Machine-learning estimates, not calculations

Crystal, Theory, Remark, Result
InGaO3(0001) on a BiTaO4(010) substrate, ML-estimated r2SCAN+rVV10, -, work per unit area to separate the interface into two free surfaces 0.96 J m-2
LaNi2(110) on a Mo3Ga(100) substrate, ML-estimated r2SCAN+rVV10, -, work per unit area to separate the interface into two free surfaces 3.58 J m-2
P63/mcm Ta5N6(0001) on R-3c InF3(0001), ML-estimated r2SCAN+rVV10, this method failed a lab check: work of separation, work per unit area to separate the interface into two free surfaces 3.38 J m-2
ThSe(100) on a VN(100) substrate, ML-estimated r2SCAN+rVV10, -, work per unit area to separate the interface into two free surfaces 1.72 J m-2
TiSi2(010) [Cmcm] on a ScRh3(100) substrate, ML-estimated r2SCAN+rVV10, -, work per unit area to separate the interface into two free surfaces 5.39 J m-2
V2B3(010) on an Al(110) substrate, ML-estimated r2SCAN+rVV10, -, work per unit area to separate the interface into two free surfaces 3.86 J m-2
Cu(001) on Nb2C(01−11) (anti-CdI2 structure), ML-estimated r2SCAN+rVV10, "this method has passed no lab check, and failed one on pairs that react", reversible work per unit area to separate the interface into two free surfaces 3.28 J m-2
TiSi2(010) [Fddd] on a SnWO4(010) substrate, ML-estimated r2SCAN+rVV10, this method failed a lab check: work of separation, work per unit area to separate the interface into two free surfaces 0.77 J m-2
Ni2Si(001) on a VFeSb(110) substrate, ML-estimated r2SCAN+rVV10, this method failed a lab check: work of separation, work per unit area to separate the interface into two free surfaces 3.15 J m-2
MgPd(100) on a SrGeTeO6(11-20) substrate, ML-estimated r2SCAN+rVV10, this method failed a lab check: work of separation, work per unit area to separate the interface into two free surfaces 2.61 J m-2
Pm-3n Mo3Ge(111) on P63/mmc Tl(10-11), ML-estimated r2SCAN+rVV10, -, work per unit area to separate the interface into two free surfaces 2.15 J m-2
YB2(10-11) on a Ni3C(11-23) substrate, ML-estimated r2SCAN+rVV10, -, work per unit area to separate the interface into two free surfaces 3.62 J m-2
NbAs(001) on a ZrSiS(001) substrate, ML-estimated r2SCAN+rVV10, -, work per unit area to separate the interface into two free surfaces 3.04 J m-2
Fd-3m Pd13Te3(100) on F-43m ZnTe(100), ML-estimated r2SCAN+rVV10, this method failed a lab check: work of separation, work per unit area to separate the interface into two free surfaces 1.57 J m-2
I41/amd Sn(101) on P4/nmm Ba2OTe(001), ML-estimated r2SCAN+rVV10, this method failed a lab check: work of separation, work per unit area to separate the interface into two free surfaces 0.49 J m-2
Pb(001) on TiN(110) (rock salt structure), ML-estimated r2SCAN+rVV10, "this method has passed no lab check, and failed one on pairs that react", reversible work per unit area to separate the interface into two free surfaces 1.32 J m-2